Properties predicted by machine learning for possibly hypothetical materials (not calculations)

According to ML-r²SCAN+rVV10, MgMnSOF6 (space group P-1) has a modulus of rigidity of 23 GPa.